Co7PtB in P4/mmm was studied in ML-r²SCAN, where its real part of the dielectric function at 633 nm equals -9.3.

Mg6NiBr5 in Cmmm was studied in ML-r²SCAN, where its real part of the dielectric function at 633 nm equals 3.6.